Within ML-DFT (r2SCAN), KNa3Ag2As2 in Pm is found to have an estimated minimum vertical gap between the valence and conduction bands of 1.0 eV. BaCu2Bi2O6 in I4/mmm was studied in ML-r2SCAN+U, where its estimated minimum vertical gap between the valence and conduction bands equals 1.2 eV. Cs2Na2HfS4 in Pna21 was studied in ML-hybrid DFT (HSE06), where its estimated minimum vertical gap between the valence and conduction bands equals 4.2 eV. NiAsBO5 in C2/c was studied in ML-hybrid DFT (HSE06), where its estimated minimum vertical gap between the valence and conduction bands equals 4.7 eV. Tl3Mo4O8 in R-3m was studied in ML-r2SCAN+U, where its estimated minimum vertical gap between the valence and conduction bands equals 0.9 eV. Mg5Ag2O8 in Immm was studied in ML-hybrid DFT (HSE06), where its estimated minimum vertical gap between the valence and conduction bands equals 2.6 eV. SrSi2Ge10S2 in Pm was studied in ML-DFT (r2SCAN), where its estimated minimum vertical gap between the valence and conduction bands equals 0.7 eV. Within ML-r2SCAN+rVV10, Y3ScO6 in Ibca is found to have an estimated minimum vertical gap between the valence and conduction bands of 4.4 eV.